Estimated by a model fitted to DFT

Task: estimate the ML-estimated HSE06 result for the nearest-neighbour configuration of C at a site normally held by Ga and an extra Co atom between lattice sites in β-Ga2O3.
Answer: pair binding energy (C_Ga(+1) + Co_i(+2) → C_Ga–Co_i(+3)) 0.18 eV

Q: What does estimated r2SCAN give for O on interstitial sites in charge state +2 in SiC (4H)?
A: The rate-limiting migration barrier is 2.86 eV.

Task: estimate the ML-HSE06 result for the As-on-N substitution adjacent to the Na_i defect in wurtzite GaN in P63mc (remark: shallow levels aren't counted).
Answer: energy of the +2/+1 transition above the valence band top 0.02 eV

Task: estimate the surrogate HSE06 result for a nearest-neighbor pair of a N atom at an interstitial site and Fe replacing a Hf atom in monoclinic HfO2 in P21/c.
Answer: energy lowering upon pairing, Fe_Hf(-1) + N_i(+1) → Fe_Hf–N_i(0) 1.08 eV

Task: estimate the ML-r2SCAN result for the interstitial Pd atom in charge state +2 in WS2 in P63/mmc (bulk 2H).
Answer: diffusion barrier 1.03 eV

Task: estimate the estimated r²SCAN result for diffusion of interstitial vanadium in AlN (aluminum nitride) (q = +1).
Answer: migration barrier 2.49 eV

Task: estimate the ML-predicted HSE06 result for an Ag atom occupying a Ge site next to Zn in place of one Ge atom in alpha-quartz GeO2.
Answer: binding energy for all-neutral constituents 1.62 eV

Q: What does ML-predicted HSE06 give for a complex of boron substituting for silicon and an extra, interstitial oxygen atom in α-quartz SiO2?
A: The binding energy (attraction positive) for B_Si(0) + O_i(+1) → B_Si–O_i(+1) is 2.11 eV.